At the ML-r2SCAN meta-GGA level, Al1 C4 Ti6 (Cmcm) shows a least unscreened plasma energy over polarisations of 2.04 eV.
At the ML-r2SCAN meta-GGA level, Ga1 Ru1 Sc1 Ta4 (P4/mmm) shows a least unscreened plasma energy over polarisations of 2.46 eV.